## InP(100)–NbH2 interface
ML-DFT (r2SCAN) results
interface energy: 0.7 J/m²

## kesterite SnZnCuAgSe4, point defect In_Sn
ML-DD-RSH-CAM results
remark: further charges may be stable
transition level above valence band (0/-1): 0.2 eV

## amorphous MgO-doped SiO2 (10 mol% MgO)
ML-DFT (r2SCAN) results
remark: a learned potential made the glass
formation energy: -2.9 eV/atom

## B2O2(O2) (Immm)
ML-DFT (r2SCAN) results
electronic permittivity: 2.4